Estimated by a model fitted to DFT

Crystal & Method & Remark & Work of separation [J/m²] \\
\hline
film of C15 MgCu$_2$(111) on antifluorite Na$_2$Te(111) & ML-estimated r2SCAN+rVV10 & this method failed a lab check: work of separation & 1 \\
film of tetragonal Ti$_5$Te$_4$(100) on fcc Ag(111) & ML-estimated r2SCAN+rVV10 & - & 0.7 \\
film of cubic HoTl(100) on orthorhombic Ir$_2$Si(010) & ML-estimated r2SCAN+rVV10 & - & 4 \\
P-3m1 Sm2O2S(0001) on P3121 BaZnO2(0001) & ML-estimated r2SCAN+rVV10 & - & 1.1 \\
film of fcc Pt(110) on cubic LaRu$_2$(100) & ML-estimated r2SCAN+rVV10 & - & 4.8 \\
F-43m BeS(100) on R-3c Fe2O3(10-11) & ML-estimated r2SCAN+rVV10 & - & 1.8 \\
P4/mmm Sr2Nb5O9(001) on I-42d MgGeP2(001) & ML-estimated r2SCAN+rVV10 & this method failed a lab check: work of separation & 1.3 \\
film of fcc Pd(110) on antifluorite K$_2$Te(110) & ML-estimated r2SCAN+rVV10 & this method failed a lab check: work of separation & 1.2 \\
CaSnO$_3$(001) covered by Cu(111) & ML-estimated r2SCAN+rVV10 & this method failed a lab check: a work of adhesion's change between two substrates & 1.4 \\
film of α-Ga(111) on tetragonal Na$_3$PaF$_8$(110) & ML-estimated r2SCAN+rVV10 & this method failed a lab check: work of separation & 0.4 \\
film of palmierite-type Ba$_3$V$_2$O$_8$(0001) on trigonal GeO$_2$(10-10) & ML-estimated r2SCAN+rVV10 & - & 0.6 \\
film of β-Mo$_2$N(100) on tetragonal CuAu(110) & ML-estimated r2SCAN+rVV10 & - & 2.9 \\
Cmcm ZrSi(001) on P63/mmc Ru(10-10) & ML-estimated r2SCAN+rVV10 & - & 4.4 \\
TiAl-ended Ti$_3$AlN(001) covered by Ag(111) & ML-estimated r2SCAN+rVV10 & this method has passed no lab check, and failed one on pairs that react & 2.4 \\
Ag(111) on Bi2O3(010) (bismite structure) & ML-estimated r2SCAN+rVV10 & this method failed a lab check: a work of adhesion's change between two substrates & 0.6 \\
film of cubic LaRu$_2$(110) on trigonal MgBe$_2$N$_2$(10-11) & ML-estimated r2SCAN+rVV10 & this method failed a lab check: work of separation & 1.7 \\